Read every value below as a machine-learned estimate of what the stated method would give, not as a calculation or measurement. Some random noise has been added.

Within ML-predicted r2SCAN, the relaxed work of separation (impurity left on the energetically preferred surface) for Mo(110) deposited over a sheet density of 9.2e14 B atoms per cm² on TaN-ended ε-Fe2N-type Ta2N(10-11) (remark: not checked against measurements) comes to about 3.4 J/m².
With ML-predicted r2SCAN, the relaxed film-substrate work of separation for the CuPd(110)-on-PdCoO2(01-12) (delafossite structure) interface carrying 9.7e14 atoms/cm² of H (remark: not checked against measurements) is 1.15 J/m2.
Checked the ML-predicted HSE06 defect-defect binding energy for the nearest-neighbour pair of substitutional Ga on the Ge site and S substituting for Si in SiGe (F-43m) (remark: all defects neutral) and got 1.5 eV.
The value we adopt for the ML-predicted HSE06 complex binding energy (sum of the two neutral formation energies minus that of the neutral pair) of a single F atom replacing O directly beside the Co interstitial in HfO2 (Pca21) is about 0.2 eV.
Checked the ML-predicted r2SCAN bulk-to-interface transfer energy (dopant energy at the best interface site minus that in the semiconductor) for the TiB (relaxed from COD 9008946)/Si(110) heterointerface hosting the Mn interstitial (remark: an idealized interface) and got -2.18 eV.
For the Sn_Si substitutional defect adjacent to a single Ru interstitial in SiGe, ordered as zinc blende (the real alloy is random), the binding energy (drop in energy from two distant neutral defects to one neutral pair) at the ML-predicted HSE06 level of theory is -0.1 eV.
In the ML-predicted r2SCAN description of an interstitial Ta atom placed at the WGe2-on-Si(110) interface (remark: an idealized interface), the segregation energy per atom (most stable interface position minus a position inside the semiconductor) is -1.71 eV.
Evaluating the neutral-pair binding energy (positive when the pair is more stable than its separate neutral parts) for Ni at an interstitial site in the first coordination shell of interstitial B in SiGe, ordered as zinc blende (the real alloy is random) with ML-predicted HSE06 gives 1.5 eV.
For the P2S2V cluster in Si (Fd-3m) (remark: all defects neutral), the total binding energy expected from ML-predicted HSE06 is 8.89 eV.
At the ML-predicted HSE06 level, the pair stabilization energy (energy saved by combining two neutral defects into a neutral complex) for Si3N4 containing a vacancy on the Si sublattice and substitutional Li on the Si site as nearest neighbours is 3.1 eV.
The ML-predicted r2SCAN data give the solute segregation energy (energy with the dopant at its preferred interface site less that with it in the semiconductor) for the Sn_Si substitutional defect at the Si(001) face beneath a layer of amorphous La0.8Si0.2O1.6 (remark: an idealized interface; a learned potential made the glass) as 0.3 eV.
The ML-predicted HSE06 prediction for the pair binding energy of a complex of the Bi_Be substitutional defect and substitutional As on the O site at nearest-neighbour separation in BeO (P63mc) (remark: all defects neutral) is about 5.30 eV.
